Estimates from a network trained on simulations for real and hypothetical materials (not calculations)

formula & theory & shortest distance across [Å] \\
\hline
Fd-3m La2Zr2O7(110) on F-43m InAs(110) & ML-r²SCAN+rVV10 & 2.12 \\
sodium chloride (110)/AlTi₄N₃(0001) stack & ML-r²SCAN+rVV10 & 2.54 \\
calcium fluoride (110)/nickel monosilicide (001) stack & ML-r²SCAN+rVV10 & 1.76 \\
barium telluride (100)/copper niobium sulfide (110) stack & ML-r²SCAN+rVV10 & 2.49 \\
dihafnium silicide (101)/rhombohedral copper aluminum oxide (112̄0) stack, lattice match 3 & ML-r²SCAN+rVV10 & 2.03 \\
P4mm PbTiO3(210) on Pm-3m HfRu(110) & ML-r²SCAN+rVV10 & 2.07 \\
calcium telluride (100)/V₃Ge(100) stack & ML-r²SCAN+rVV10 & 2.76 \\
nickel monoaluminide (111)/cadmium diarsenide (110) stack & ML-r²SCAN+rVV10 & 2.30 \\